Surrogate-model predictions

{"formula": "cubic YPt3(100) deposited on B2 HoRh(110)", "xc": "ML-r2SCAN+rVV10", "ideal work of separation (W_sep) [J/m2]": 3.81}